# Properties predicted by machine learning

[ML-r2SCAN+rVV10] delafossite PtCoO2(0001)/TiAl3-type NbGa3(001) stack: contact potential = 0.75 eV